## SbOS5 (P1)
ML-r2SCAN results
electronic permittivity by r2SCAN: 5.10

## Sb4Ga (P213), (110) surface
ML-r2SCAN results
work function: 4.56 eV

## Y5Al3Ga2Po12Sb18 (P-3m1)
ML-r2SCAN results
plasma frequency: 0.90 eV

## non-crystalline N52Si48 (2.986 g/cc)
ML-r²SCAN+rVV10 results
remark: a learned potential made the glass
formation energy: -0.92 eV/atom

## non-crystalline Hf34Sb22Te44 (at.%)
ML-r²SCAN+rVV10 results
remark: a learned potential made the glass
formation energy: -0.52 eV/atom

## Ba2Zn2As3 (barium zinc arsenide) (C2/m)
ML-r²SCAN+rVV10, without spin-orbit coupling, averaged at 300 K, over all directions results
mean hole mass: 0.42 mₑ

## MgPt(TeO3)2 (C2)
ML-r²SCAN+U results
shear modulus: 26.6 GPa

## Ra2InNbO6 (radium indium niobium oxide) (Fm-3m)
ML-HSE06 results
estimated band gap: 5.18 eV

## intermetallic Y11Ga29Pd24Ru6 (I-4m2)
ML-r2SCAN results
shear modulus: 53 GPa

## NaHf2RuO7 (sodium hafnium ruthenium oxide) (C2/c)
ML-r2SCAN results
shear modulus: 84 GPa

## Pt, dilute limit of In doping
ML-r2SCAN results
heat of solution from its element: -1.69 eV

## V in W at 400 K
ML-r2SCAN results
free energy of segregation to grain boundaries: -0.23 eV

## Ti2CCl2–ML PtTe2 interface
ML-r²SCAN+rVV10 with HSE06 band edges results
remark: this method failed a lab check
electron barrier: 0.76 eV

## Zr on amorphous Al2O3
ML-r2SCAN results
remark: a learned potential made the glass
unrelaxed work of separation: 3.53 J/m²

## MgMoF6 (magnesium molybdenum fluoride) (P-1)
ML-r²SCAN+U results
remark: without LO-TO splitting
highest zone-center phonon frequency: 646 cm-1

## intermetallic Ba2Au5Ga (I4mm), (110) surface plane
ML-r2SCAN results
adsorption energy of F by r2SCAN: -1.85 eV

## Ba2CrAsO6 (C2/m), (101) surface plane
ML-r²SCAN+U results
ionization energy: 3.87 eV

## intermetallic Ti2AlIr (R3m), (Al_Ti + Ti_Al) defect complex, charge: 0
ML-r2SCAN results
energy to exchange two nearby atoms: 0.73 eV

## Na3PO4 (Pnma)
ML-r2SCAN results
remark: without LO-TO splitting
highest zone-center phonon frequency: 1089 cm-1

## ordered Mg0.5Cd0.5O (Cm), Tb_Mg
ML-DD-RSH-CAM results
remark: further charges may be stable; 4f levels left out
transition level above valence band (+1/0): 3.57 eV

## SrSn0.5Ti0.5O3/KNbO3 on KNbO3(001)
an ML model of a dielectric-dependent hybrid + SOC results
remark: this method failed a lab check
hole barrier from the first layer into the second: -0.34 eV

## Cc Ga2Se3(010) on F-43m InP(110)
ML-r²SCAN+rVV10 results
remark: this method failed a lab check
work of separation: 1.08 J/m²

## Sb(0001)–ML Sb2Te3 interface
ML-r²SCAN+rVV10 results
unrelaxed work of separation: 0.32 J/m²

## Ba3SrTi4O12 (I4mm), Br on O's site
an ML model of the study of a defect (r²SCAN, against HSE06's band edges) results
remark: further charges may be stable
defect's formation energy in mid-gap, under the growth that favours it: 1.22 eV